formula & symmetry & theory & remark & result \\
\hline
crystalline Ir₃Zr deposited on HfO₂ & - & ML-r²SCAN & a learned potential made the glass; this method failed a lab check & gate electrode EWF 4.40 eV \\
orthorhombic Pd₃PtInAl & No. 31 & ML-r2SCAN+rVV10 & - & enthalpy of formation -0.68 eV/atom \\
Ca3SiO4I2 & P-1 & ML-r²SCAN & - & static dielectric constant κ 9.9 \\
Mg3Ge4Ir2Pd4Pt8 & Pm & ML-r²SCAN & - & predicted VBM–CBM gap 0.00 eV \\
CuZn (110) in contact with Bi₂O₃ (010) & - & ML-r2SCAN+rVV10 with HSE06 band edges & - & Schottky barrier Φn 1.26 eV \\
amorphous Ca0.6Zn0.4O1.2In0.13 on 4H-SiC & - & ML-r2SCAN with hybrid band edges & a learned potential made the glass; this method failed a lab check & conduction band offset (CBO, barrier for electrons) -1.40 eV \\
(1 0 0)-oriented orthorhombic RaIn₄Te₇ surface & No. 31 & ML-r²SCAN & - & E_surf 0.28 J/m2 \\
cubic ordered Ca₀.₇₅Sr₀.₂₅Au & No. 229 & ML-r²SCAN & - & predicted VBM–CBM gap 0.00 eV \\